Estimates, from a fitted model

Table. ML-estimated thermal conductivity [W m⁻¹ K⁻¹].
LiNi3 | 64
LiSbClF3 | 0.8
TaHgSO6 | 1.7
MgGeAs1.6P0.4 | 5.3
HBr0.98O0.02 | 1.6
Sr3NP2 | 1.7
LuCuGa5O10 | 4.3
YPtP | 13